{"compound": "MgTe0.375S0.625/In0.375Ga0.625As0.9375P0.0625 heterostructure on a (001) InP substrate", "method": "ML-HSE06 + spin-orbit coupling", "remark": "this method failed a lab check", "CBO (second layer relative to the first layer) [eV]": -1.17}
{"compound": "Mg4Zn7O11", "space_group": "Cc", "system": "at 300 K", "method": "ML-DFT (r2SCAN)", "isotopically pure κ_ph [W/m·K]": 19.6}
{"compound": "melt-quenched amorphous 67.7TiO2·24.7TeO2·7.5La2O3", "method": "ML-r2SCAN+rVV10", "remark": "a learned potential made the glass", "ΔE_f [eV per atom]": -2.87}
{"compound": "β-In0.25Al0.75GaO3/β-Ga0.75Al1.25O3 heterostructure on a (−201) β-Al1.25In0.5Ga0.25O3 substrate", "method": "an ML model of a dielectric-dependent hybrid + spin-orbit coupling", "remark": "this method failed a lab check", "VBO (first layer relative to the second layer) [eV]": 0.31}
{"compound": "Hg3(BO3)2", "space_group": "R-3c", "method": "ML-r2SCAN and r2SCAN+rVV10", "clamped-ion dielectric permittivity ε(∞)": 3.91}
{"compound": "PbMgNiF6", "space_group": "P-31c, no. 163", "method": "ML-r2SCAN+U", "electron band mass [m_0]": 9.6}
{"compound": "CaMoTeO6", "space_group": "P21212, no. 18", "method": "ML-DFT (r2SCAN)", "electronic contribution to the dielectric constant from r2SCAN": 4.13}
{"compound": "melt-quenched amorphous Ge43Si21Sb4S32", "method": "an ML model of a learned potential", "ρ [g/cm3]": 3.49}
{"compound": "Ca6Y2O9(10-10) surface", "space_group": "P-31m, no. 162", "system": "from the bulk band edges", "method": "ML-hybrid DFT (HSE06)", "ionization potential (IP) [eV]": 5.21}
{"compound": "YAsP4", "space_group": "P21/m, no. 11", "method": "ML-hybrid DFT (HSE06)", "heat of formation [eV per atom]": -0.62}
{"compound": "TiCuSn2", "space_group": "P4/nmm, no. 129", "method": "ML-r2SCAN, quasi-harmonic to first order", "average linear CTE at 300 K (r2SCAN) [10⁻⁶/K]": 15.3}
{"compound": "melt-quenched amorphous Si0.84La0.16O1.257N0.442", "method": "ML-DFT (r2SCAN)", "remark": "a learned potential made the glass", "static k value": 8.2}
{"compound": "ordered Sr0.5Ca0.5Ga(010) surface", "space_group": "Amm2, no. 38", "method": "an ML model of the study of adsorption in HSE06 (starting from r2SCAN's structures)", "HSE06 adsorption energy of H [eV]": -0.51}
{"compound": "melt-quenched amorphous 55.4Bi2O3·34.7WO3·9.9Nb2O5", "method": "ML-DFT (r2SCAN)", "remark": "a learned potential made the glass", "static k value": 24.8}
{"compound": "melt-quenched amorphous Ge31Sb30Te8Se31", "method": "ML-r2SCAN+rVV10", "remark": "a learned potential made the glass", "elastic modulus (E) [GPa]": 29.7}
{"compound": "K2Na3Cu2P9", "space_group": "Aea2, no. 41", "system": "point defect P_{i}", "method": "ML-DD-RSH-CAM", "remark": "further charges may be stable", "transition level ε(0/+) measured from the VBM [eV]": 0.84}
{"compound": "K2ZnGeTe4", "space_group": "I-42m, no. 121", "method": "ML-DFT (r2SCAN)", "static dielectric constant": 10.5}
{"compound": "iodine in aluminum at 850 K", "method": "ML-DFT (r2SCAN)", "ΔG_seg at grain boundaries [eV]": -1.76}
{"compound": "Ta6Mo5Sb", "space_group": "Immm, no. 71", "method": "ML-DFT (r2SCAN)", "heat of formation [eV per atom]": -0.15}
{"compound": "AgMg(110) on an InTaO4(010) (wolframite type) substrate", "method": "ML-r2SCAN+rVV10 with HSE06 band edges", "E_c − E_F at the interface [eV]": 1.39}
{"compound": "CaPt2Ni3", "space_group": "P6/mmm, no. 191", "method": "ML-DFT (r2SCAN)", "ω_p [eV]": 4.74}
{"compound": "Cd3Ta/a-SiO2 stack", "method": "ML-DFT (r2SCAN)", "remark": "a learned potential made the glass; this method failed a lab check", "Φ_m,eff [eV]": 3.79}
{"compound": "LaRu", "space_group": "Pnma", "system": "(001) surface", "method": "ML-r2SCAN+rVV10", "vacuum work function [eV]": 2.71}
{"compound": "KAuSe", "space_group": "Cmcm, no. 63", "system": "point defect N_{Se}", "method": "ML-hybrid DFT (HSE06)", "remark": "further charges may be stable", "transition level ε(-/0) measured from the VBM [eV]": 1.73}